Rough figures, taken from calculations and perturbed at random

According to approximate HSE06, the first-neighbour pair formed by Ga occupying one Si site and substitutional Ga on the Si site in zinc-blende SiGe (space group F-43m) (an ordered alloy) has a binding energy of the complex formed via Ga_Si(-1) + Ga_Si(-1) → Ga_Si–Ga_Si(-2) of -0.72 eV.
According to approximate HSE06, one Cl atom in place of a host O atom and substitutional Cl on the O site on neighbouring sites in monoclinic Ga2O3 has a binding energy, neutral complex from neutral partners of 0.04 eV.
At the approximate HSE06 level, a complex of Ti at a site normally held by Hf and Zr occupying one Hf site at nearest-neighbour separation in monoclinic HfO2 shows a binding energy (positive if they attract) (Ti_Hf(-2) + Zr_Hf(0) → Ti_Hf–Zr_Hf(-2)) of 0.21 eV.
At the approximate HSE06 level, the nearest-neighbour configuration of an extra H atom between lattice sites and Re substituting for Mo in 2H-MoS2 (remark: the donor level of Re_Mo is probably too deep) shows a fixed-charge binding energy for Re_Mo(+1) + H_i(+1) → Re_Mo–H_i(+2) of -0.31 eV.
According to approximate HSE06, Y in place of one Al atom beside C at an O site in α-Al2O3 has a defect-pair binding energy for C_O(+3) + Y_Al(0) → C_O–Y_Al(+3) of 0.76 eV.
At the approximate HSE06 level, O substituting for S and an empty S lattice site on neighbouring sites in bulk 2H-WS2 shows a binding energy when E_F lies at mid-gap of -0.1 eV.
According to approximate HSE06, one Sr atom in place of a host La atom next to Hf at a site normally held by La in hexagonal La2O3 has a charge-conserving binding energy for Hf_La(+1) + Sr_La(-1) → Hf_La–Sr_La(0) of -0.1 eV.
At the approximate HSE06 level, F in place of one O atom paired with a V_Sn vacancy in rutile SnO2 (space group P42/mnm) (remark: the host may rearrange around F_O–v_Sn(0); F_O–v_Sn can rearrange into a lower defect; v_Sn(0) can rearrange into a lower defect; the host may rearrange around v_Sn(0); v_Sn can rearrange into a lower defect) shows a neutral binding energy of 2.69 eV.
According to approximate HSE06, one Si atom in place of a host Al atom adjacent to the O_As substitutional defect in zinc-blende AlAs has a binding energy of the +2 complex of -0.59 eV.
At the approximate HSE06 level, Sn replacing a Si atom paired with a Cu interstitial in alpha-quartz SiO2 shows a binding energy (positive if they attract) (Fermi level at the valence band's top) of 0.42 eV.
At the approximate HSE06 level, a nearest-neighbor pair of an O_i interstitial and substitutional In on the Si sublattice in silicon shows a binding energy (positive if they attract) (In_Si(-1) + O_i(0) → In_Si–O_i(-1)) of -0.05 eV.
According to approximate HSE06, the 1NN complex of the O_i defect with interstitial H in 4H-SiC has an equilibrium binding energy at the conduction band's bottom of -0.8 eV.
At the approximate HSE06 level, the Li_Zn-Si_Ga pair in InGaZnO4 (space group P2/m) (an ordered alloy) shows a pair binding energy for a Fermi level at mid-gap of 0.3 eV.
At the approximate HSE06 level, a nearest-neighbor pair of In substituting for Ga and In replacing a Ga atom in wurtzite GaN shows a binding energy (positive if they attract) (In_Ga(0) + In_Ga(0) → In_Ga–In_Ga(0)) of -0.11 eV.
At the approximate HSE06 level, a complex of B at a Si site and Hf at a Si site in β-Si3N4 shows a binding energy (positive if they attract) (Fermi level at the valence band's top) of 0.13 eV.
According to approximate HSE06, a complex of a hydrogen atom at an interstitial site and a hydrogen interstitial in cuprite Cu2O has an energy gain upon H_i(0) + H_i(0) → H_i–H_i(0) of 1.32 eV.